# Predictions of a model fitted to DFT for materials that may not exist

crystal	symmetry	functional	result
monoclinic Mg4VTi	P2/m, no. 10	ML-r²SCAN+D4	predicted band gap 0.0 eV
Ag(GeO3)2	C2/c	ML-r²SCAN+rVV10	electron effective mass m* 5 m0